Rough figures, taken from calculations and perturbed at random.

Within the approximate hybrid DFT (HSE06) approximation, the E_b for V_O²⁺ + H_i⁺ -> (V_O–H_i)³⁺ (energy cost of separating the pair) for a pair made of the O vacancy and a H interstitial in tetragonal strontium titanate (remark: sensitive to the host's soft mode; the perfect host can distort, which the reference lacks) takes the value about 0.06 eV.
For a pair made of Mg on the Ga site and a H interstitial in gallium phosphide, we find the approximate hybrid DFT (HSE06) E_b for n-type limit, E_F = E_c (energy cost of separating the pair) to be -0.3 eV.
Estimated E_b for In_Hf⁻ + Li_i⁻ -> (In_Hf–Li_i)²⁻ (energy cost of separating the pair) for a pair made of In on the Hf site and a Li interstitial in monoclinic hafnium oxide (P21/c) (remark: some electrons of In_Hf–Li_i(-2) may be the host's own; some electrons of Li_i(-1) may be the host's own) (approximate PBE0): 0.32 eV.
Approximate hybrid DFT (HSE06) predicts the E_b for Sn_Si⁻ + Li_i⁺ -> (Sn_Si–Li_i)⁰ (energy cost of separating the pair) for a pair made of Sn on the Si site and a Li interstitial in α-quartz silica to be 1.7 eV.
Density functional theory with approximate DFT (r2SCAN) puts the E_b for N_O⁺ + N_O⁺ -> (N_O–N_O)²⁺ (energy cost of separating the pair) for N on O's site next to N on O's site in HfZrO4 (Pc, an ordered alloy) at 2.69 eV.
Approximate DFT (r2SCAN) | Al on Hf's site next to Si on Hf's site in HfO2 (Pca21) | E_b for Al_Hf⁻ + Si_Hf⁰ -> (Al_Hf–Si_Hf)⁻ (energy cost of separating the pair) | about 1.04 eV
Within approximate hybrid DFT (HSE06), the E_b for Zr_Si⁰ + Na_i⁻ -> (Zr_Si–Na_i)⁻ (energy cost of separating the pair) for a pair made of Zr on the Si site and a Na interstitial in α-quartz silica (P3221) (remark: the host may rearrange around Zr_Si–Na_i(-1); the host may rearrange around Na_i(-1)) comes to about 0.85 eV.
For a system consisting of a pair made of C on the N site and C on the N site in aluminum nitride (remark: C_N–C_N(+4) may not be converged), the approximate hybrid DFT (HSE06) E_b for C_N⁺ + C_N³⁺ -> (C_N–C_N)⁴⁺ (energy cost of separating the pair) is about 3.62 eV.
We report the approximate hybrid DFT (HSE06) E_b for F_O⁺ + O_i²⁻ -> (F_O–O_i)⁻ (energy cost of separating the pair) for F on O's site next to interstitial O in hexagonal La2O3 (P-3m1) (remark: F_O–O_i(-1) has rearranged away from the named sites) as about 1.30 eV.
We consider a pair made of Be on the Al site and Ca on the Al site in aluminum nitride, for which the approximate DFT (r2SCAN) E_b for Be_Al⁻ + Ca_Al⁻ -> (Be_Al–Ca_Al)²⁻ (energy cost of separating the pair) is about -0.17 eV.
In the case of a pair made of Ga on the Sn site and Sb on the Sn site in tetragonal rutile tin dioxide, the E_b for Ga_Sn⁰ + Sb_Sn⁺ -> (Ga_Sn–Sb_Sn)⁺ (energy cost of separating the pair) from approximate hybrid DFT (HSE06) is 0.27 eV.
Checked the approximate hybrid DFT (HSE06) E_b for F_O⁺ + H_i⁺ + 2 e⁻ -> (F_O–H_i)⁰ (energy cost of separating the pair) for F on O's site next to interstitial H in beta-Ga2O3 (C2/m) and got about -0.1 eV.
Evaluating the E_b for H_i⁻ + H_i⁺ -> (H_i–H_i)⁰ (energy cost of separating the pair) for interstitial H next to interstitial H in h-BN (P63/mmc) with approximate hybrid DFT (HSE06) gives 2.69 eV.
Note that the approximate DFT (r2SCAN) E_b for O_C²⁺ + O_C²⁺ -> (O_C–O_C)⁴⁺ (energy cost of separating the pair) for O on C's site next to O on C's site in 3C-SiC (F-43m) is -1.53 eV.
